{"compound": "GeW2O6", "space_group": "R-3m", "method": "ML-r2SCAN", "shear modulus [GPa]": 108}
{"compound": "HfGeO4(112)/Co(0001) interface", "method": "ML-r2SCAN+rVV10 with HSE06 band edges", "electron barrier [eV]": 2.81}
{"compound": "La12Sn6As2Se9", "space_group": "Ama2, orthorhombic", "method": "ML-r2SCAN+rVV10", "energy of formation [eV/atom]": -1.79}
{"compound": "Ru3H4", "space_group": "Fd-3m, cubic", "method": "ML-r2SCAN", "shear modulus [GPa]": 121}